Surrogate-model predictions for materials that may not exist (not first-principles results).

ML-HSE06 hybrid DFT run on magnesium dititanate (space group Cmcm), Cl dopant on an O site (remark: further charges may be stable) finished: charge-state transition level (+/0) referenced to the VBM = 4.0 eV
ML-HSE06 hybrid DFT run on YSbSe3 (space group P21/m), Cl on Se's site (remark: further charges may be stable) finished: charge-state transition level (+/0) referenced to the VBM = 1.2 eV
ML-DD-RSH-CAM run on Na2Co2GeO6 (space group C2/m), Li on Co's site (remark: further charges may be stable) finished: charge-state transition level (+/0) referenced to the VBM = 1.5 eV
ML-HSE06 hybrid DFT run on spinel ZnSc2O4, C dopant on an O site (remark: further charges may be stable) finished: charge-state transition level (+/0) referenced to the VBM = 2.7 eV
ML-HSE06 hybrid DFT run on high-temperature barium germanate, S dopant on an O site (remark: further charges may be stable) finished: charge-state transition level (+/0) referenced to the VBM = 1.4 eV
ML-r2SCAN with HSE06 band edges run on LiNbO3-type magnesium metagermanate, O monovacancy (remark: further charges may be stable) finished: charge-state transition level (+/0) referenced to the VBM = 3.3 eV
ML-r2SCAN with HSE06 band edges run on CuGeAsS (space group R3m), H interstitial (remark: further charges may be stable) finished: charge-state transition level (+/0) referenced to the VBM = 0.3 eV
ML-r2SCAN with HSE06 band edges run on Co2Ge3S3 (space group R-3), N dopant on a S site (remark: further charges may be stable) finished: charge-state transition level (+/0) referenced to the VBM = 0.0 eV
ML-DD-RSH-CAM run on Sr5Mo2N7 (space group P-1), S dopant on a N site (remark: further charges may be stable) finished: charge-state transition level (+/0) referenced to the VBM = 1.7 eV
ML-r2SCAN+rVV10 with HSE06 band edges run on Cu6NbVTe8 (space group P-42m), Fe on Cu's site (remark: further charges may be stable) finished: charge-state transition level (+/0) referenced to the VBM = 0.3 eV
ML-HSE06 hybrid DFT run on strontium molybdate (space group Cmcm), F dopant on an O site (remark: further charges may be stable) finished: charge-state transition level (+/0) referenced to the VBM = 3.9 eV
ML-r2SCAN with HSE06 band edges run on ZrSiS4 (space group Pmmn), S antisite on the Zr site (remark: further charges may be stable) finished: charge-state transition level (+/0) referenced to the VBM = 0.6 eV
ML-r2SCAN+rVV10 with HSE06 band edges run on ordered Hg0.5Cd0.5Se (space group P-4m2), Se antisite on the Hg site (remark: further charges may be stable) finished: charge-state transition level (+/0) referenced to the VBM = 0.3 eV
ML-HSE06 hybrid DFT run on Bi2Se3 (space group Pnma), S on Se's site (remark: further charges may be stable) finished: charge-state transition level (+/0) referenced to the VBM = 0.2 eV
ML-r2SCAN with HSE06 band edges run on SrGeN2 (space group R-3m), S on N's site (remark: further charges may be stable) finished: charge-state transition level (+/0) referenced to the VBM = 2.3 eV
ML-DD-RSH-CAM run on SrAl2As2O7 (space group R32), O vacancy (remark: further charges may be stable) finished: charge-state transition level (+/0) referenced to the VBM = 3.2 eV